Estimates for ideal, clean interfaces

formula; method; remark; work of separation [J m-2]
Ca2AsI(10-14) covered by TiRe(110); ML-r2SCAN+rVV10; this method failed a lab check: work of separation; 1.86
NbSi2(10-10) covered by TiO(20-1); ML-r2SCAN+rVV10; -; 2.43
YScO3(100) covered by BaB2Se6(001); ML-r2SCAN+rVV10; -; 0.5
tetragonal YSi2(101) covered by Ag3Sn(021); ML-r2SCAN+rVV10; -; 1.79
Co2B(110) covered by NbAu2(10-11); ML-r2SCAN+rVV10; -; 4.25
P63/mmc MgMoN2(0001) on Pnma Ca2GeO4(010); ML-r2SCAN+rVV10; -; 2.24
GaS(0001) covered by SrHg(111); ML-r2SCAN+rVV10; this method failed a lab check: work of separation; 0.72
I4/mmm Pt2Si(100) on Fm-3m CsH(100); ML-r2SCAN+rVV10; this method failed a lab check: work of separation; 0.99
α-W(100) covered by Ta4AlC3(0001); ML-r2SCAN+rVV10; -; 5.33
La2Si2O7(001) covered by Nb(110); ML-r2SCAN+rVV10; this method failed a lab check: work of separation; 1.44
MnPt(001) covered by LaNi2(100); ML-r2SCAN+rVV10; -; 3.27
P213 FeSi(100) on P42/ncm AuBr(001); ML-r2SCAN+rVV10; -; 0.95
GaF3(0001) covered by As2O5(101); ML-r2SCAN+rVV10; -; 0.57
R-3m Ca2Pt3O8(0001) on F-43m BP(111)B; ML-r2SCAN+rVV10; -; 2.33
Cu3TaSe4(110) covered by Bi2Al4O9(100); ML-r2SCAN+rVV10; -; 1.23
RbBr(100) covered by TbTe(100); ML-r2SCAN+rVV10; this method failed a lab check: work of separation; 0.27
cubic ZnS(100) covered by NbIr3(110); ML-r2SCAN+rVV10; this method failed a lab check: work of separation; 2.47
Pnma Cr3C2(001) on Cmce Ba2PdF6(100); ML-r2SCAN+rVV10; this method failed a lab check: work of separation; 1.34
ZnSiO3(100) covered by BeO(0001)A; ML-r2SCAN+rVV10; -; 1.79
Sb(0001)/GeO2(101) (rutile structure); ML-r2SCAN+rVV10; this method failed a lab check: a work of adhesion's change between two substrates; 0.38
SrO(100) covered by Cu3Au(110); ML-r2SCAN+rVV10; this method failed a lab check: work of separation; 1.41
FeNi3(100) covered by Mo3B2(100); ML-r2SCAN+rVV10; -; 4.89
I-4 Ni3P(110) on Fd-3m MgCu2(110); ML-r2SCAN+rVV10; -; 3.01
Pm-3m YAg(100) on P-3m1 Ta2C(01-11); ML-r2SCAN+rVV10; -; 2.89